ML estimates for possibly hypothetical materials (not simulated directly).

A neutral Zn vacancy in Ti2AgZn (Fm-3m) (Zn-rich) was studied in ML-r²SCAN, where its formation energy equals 2.09 eV. largely disordered Sr on amorphous HfSiO4 was studied in ML-r²SCAN (remark: a learned potential made the glass; this method failed a lab check), where its effective work function equals 3.58 eV. Within ML-r²SCAN, ordered BeSe$_{0.5}$S$_{0.5}$ (P3m1) is found to have a static dielectric constant of 7.3. Within ML-r²SCAN, an isolated Ga solute atom in Pd is found to have a heat of solution from its element of -2.02 eV. Within ML-r²SCAN, Rh$_{12}$As$_{5}$ (I4/m) is found to have a plasma frequency of 2.78 eV. Within ML-r²SCAN+rVV10, tetragonal MnIr(110) on a cubic LaMg$_{2}$(111) substrate (remark: this method failed a lab check) is found to have a work of separation of 3.32 J/m². ZrAgCu$_{6}$Ba$_{2}$ (R$\bar{3}$m) was studied in ML-r²SCAN, where its predicted band gap equals 0.00 eV. Within ML-r²SCAN+rVV10 with HSE06 band edges, rhombohedral Ga$_{7}$Te$_{10}$(01$\bar{1}$2) deposited on trigonal GaAsO$_{4}$(01$\bar{1}$2) is found to have a valence offset (film less substrate) of 3.83 eV. A (001)-oriented surface of LiNaCs$_{4}$H$_{12}$N$_{6}$ (P4/nmm) was studied in ML-r²SCAN, where its surface energy equals 0.10 J/m². Cu$_{3}$CaO$_{4}$ (Pm$\bar{3}$n) was studied in ML-r²SCAN, where its hole mass equals 1.69 m_e. AlAs0.375Sb0.625/GaAs0.5P0.5 on GaAs(001) was studied in ML-HSE06 + spin-orbit coupling (remark: this method failed a lab check), where its hole barrier from the first layer into the second equals 0.53 eV. a-Ti$_{0.44}$Si$_{0.32}$Al$_{0.24}$O$_{1.88}$ was studied in ML-r²SCAN+rVV10 (remark: a learned potential made the glass), where its Young's modulus equals 95 GPa. orthorhombic Si$_{2}$N$_{2}$O(110) deposited on tetragonal Sr$_{3}$SiO$_{5}$(110) was studied in ML-r²SCAN+rVV10 with HSE06 band edges, where its valence offset (film less substrate) equals -1.12 eV. BiNi$_{15}$Ge$_{4}$ (P4/mmm) was studied in ML-r²SCAN, where its predicted band gap equals 0.00 eV. Within ML-r²SCAN+rVV10 with HSE06 band edges, I-42d ZnSnP2(110) on Fd-3m Ge(100), fit 3 is found to have a valence offset (film less substrate) of -0.77 eV. Within ML-r²SCAN+rVV10, KSc24Te27 (C2/m) is found to have a shear modulus of 31.6 GPa. The (041) surface of CaLaNi (Cmcm) was studied in ML-LDA, where its work function equals 2.90 eV. Cd5Te3Se2 (C2) (temperature: 300) was studied in ML-r²SCAN+rVV10, where its mean lattice thermal conductivity with one isotope of each element at 300 K by the Boltzmann equation in r2SCAN equals 3.20 W/(m K). Within ML-r²SCAN+rVV10 with HSE06 band edges, monolayer WSe$_{2}$ on a NbSe$_{2}$ electrode (remark: this method failed a lab check) is found to have an electron barrier of 1.85 eV. Within ML-r²SCAN+rVV10, amorphous Al44Na26Cu20Ti10 oxide (remark: a learned potential made the glass) is found to have a density of 3.29 g/cm³. Within ML-r²SCAN+rVV10, a (113)-oriented surface of Pt$_{2}$Fe (P4/mmm) is found to have a work function of 5.16 eV. Within ML-HSE, V$_{Sr}$ in CdLa$_{8}$Sr$_{3}$Te$_{8}$Se$_{8}$ (P$\bar{1}$) (remark: further charges may be stable) is found to have a transition level above valence band (+1/0) of 0.27 eV. InCaO$_{3}$ (P2$_{1}$/m) was studied in ML-r²SCAN, where its predicted band gap equals 1.92 eV. the interface of Si with AlGaAs (Al content 87.5%), (110) orientation, at the in-plane lattice constant of Ge was studied in ML-HSE06 + spin-orbit coupling (remark: this method failed a lab check), where its hole barrier from the first layer into the second equals 0.42 eV. Within ML-DD-RSH-CAM, Li$_{Ca}$ in Ca$_{2}$Ge$_{3}$O$_{8}$ (C2/m) (remark: further charges may be stable) is found to have a transition level above valence band (0/-1) of 2.48 eV. A (100) slab of lutetium metaphosphate (LuP3O9) (P2_1/m, no. 11) (from the bulk band edges) was studied in ML-r²SCAN, where its ionization energy equals 8.79 eV. Within an ML model of a dielectric-dependent hybrid + spin-orbit coupling, the interface of K$_{0.5}$Na$_{0.5}$TaO$_{3}$ with SrZr$_{0.25}$Sn$_{0.75}$O$_{3}$, (001) orientation, at the in-plane lattice constant of KTa$_{0.5}$Nb$_{0.5}$O$_{3}$ (remark: this method failed a lab check) is found to have a hole barrier from the first layer into the second of 0.47 eV. Within an ML model of a learned potential, a-As$_{56}$Ge$_{9}$Se$_{35}$ is found to have a density of 4.35 g/cm³. Within ML-r²SCAN with HSE06's shift, amorphous Hf58La42 oxynitride with 13% N (remark: a learned potential made the glass; this method failed a lab check) is found to have a predicted Tauc gap of 4.05 eV. Within ML-r²SCAN, neutral V$_{Ge}$ in CdGeAs$_{2}$ (I$\bar{4}$2d) (Ge-rich) is found to have a formation energy of 1.75 eV. Within ML-r²SCAN+rVV10 with HSE06 band edges, a fcc Au(111) contact on cubic SrO(100), lattice match 2 (remark: this method failed a lab check) is found to have an electron barrier of 3.23 eV. Within ML-r²SCAN+rVV10, Li$_{3}$Ag$_{2}$Se$_{3}$ (C2) is found to have a plasma frequency of 2.24 eV.